# Learned estimates of DFT results for known or invented materials

| Formula | Symmetry | Functional | Result |
|---|---|---|---|
| Sr3Sc2O5Cl2 | P212121 | ML-r²SCAN shifted to the HSE06 gap | η_max of an ideal 0.5 μm thick solar cell (direct transitions only) 0.1 % |
| LiBaBi | Pnma | ML-r²SCAN+rVV10 | vibrational contribution to the free energy at 600 K -215 meV per atom |
| Sr₂Mg₃Ga₃Cu₁₅O₁₇ | P1̄ | ML-r²SCAN shifted to the HSE06 gap | long-wavelength Δn 0.130 |
| Si₁₈H₁₀P₂SSe | Pmn2₁ | ML-r2SCAN | E_g (r2SCAN, no SOC) 1.72 eV |